amorphous 62.3In2O3–13.2Ga2O3–24.6CaO (mol%)
functional: ML-r²SCAN
remark: a learned potential made the glass
low-frequency dielectric constant: 15

amorphous Al60Ti27La13 oxide
functional: ML-r²SCAN
remark: a learned potential made the glass
low-frequency dielectric constant: 15

amorphous 32.5Ta2O5–49ZrO2–18.5TeO2 (mol%)
functional: ML-r²SCAN
remark: a learned potential made the glass
low-frequency dielectric constant: 20

amorphous 86.9In2O3–13.1WO3 (mol%)
functional: ML-r²SCAN
remark: a learned potential made the glass
low-frequency dielectric constant: 17

amorphous 52.7SnO2–39.8ZnO–7.5In2O3 (mol%)
functional: ML-r²SCAN
remark: a learned potential made the glass
low-frequency dielectric constant: 15

amorphous 63.9TiO2–20.9SiO2–10.5BaO–4.7Bi2O3 (mol%)
functional: ML-r²SCAN
remark: a learned potential made the glass
low-frequency dielectric constant: 19

amorphous 81TiO2–19HfO2 (mol%)
functional: ML-r²SCAN
remark: a learned potential made the glass
low-frequency dielectric constant: 29

amorphous 42SiO2–35TeO2–23TiO2 (mol%)
functional: ML-r²SCAN
remark: a learned potential made the glass
low-frequency dielectric constant: 11

amorphous 35La2O3–33Al2O3–25Nb2O5–7B2O3 (mol%)
functional: ML-r²SCAN
remark: a learned potential made the glass
low-frequency dielectric constant: 17

amorphous Zr54Hf40La6 oxynitride with 50% N
functional: ML-r²SCAN
remark: a learned potential made the glass
low-frequency dielectric constant: 28

amorphous Ge61S17Te22
functional: ML-r²SCAN
remark: a learned potential made the glass
low-frequency dielectric constant: 25

amorphous HfO1.063N0.624
functional: ML-r²SCAN
remark: a learned potential made the glass
low-frequency dielectric constant: 24

amorphous Sn50Ir50 oxide
functional: ML-r²SCAN
remark: a learned potential made the glass
low-frequency dielectric constant: 15

amorphous Zr60B27Fe13 oxynitride with 42% N
functional: ML-r²SCAN
remark: a learned potential made the glass
low-frequency dielectric constant: 21

amorphous Hf89Si11 oxynitride with 19% N
functional: ML-r²SCAN
remark: a learned potential made the glass
low-frequency dielectric constant: 19

amorphous 71.2SiO2–16P2O5–6.7B2O3–6.1ZrO2 (mol%)
functional: ML-r²SCAN
remark: a learned potential made the glass
low-frequency dielectric constant: 4.4

amorphous 84.4SiO2–10.4P2O5–5.2Ta2O5 (mol%)
functional: ML-r²SCAN
remark: a learned potential made the glass
low-frequency dielectric constant: 4.7

amorphous Ge10In3S77Te10
functional: ML-r²SCAN
remark: a learned potential made the glass
low-frequency dielectric constant: 8

amorphous Hf78Al11Lu11 oxynitride with 50% N
functional: ML-r²SCAN
remark: a learned potential made the glass
low-frequency dielectric constant: 23

amorphous Ge20Sb27Te28Se25
functional: ML-r²SCAN
remark: a learned potential made the glass
low-frequency dielectric constant: 32

amorphous 70.3SnO2–21.2Al2O3–8.5MgO (mol%)
functional: ML-r²SCAN
remark: a learned potential made the glass
low-frequency dielectric constant: 13

amorphous Si0.72Zr0.21Ba0.07O0.413N1.011
functional: ML-r²SCAN
remark: a learned potential made the glass
low-frequency dielectric constant: 12

amorphous Ge0.52La0.25Si0.23O0.918N0.638
functional: ML-r²SCAN
remark: a learned potential made the glass
low-frequency dielectric constant: 14

amorphous Fe49Zn42Zr9 oxide
functional: ML-r²SCAN
remark: a learned potential made the glass
low-frequency dielectric constant: 16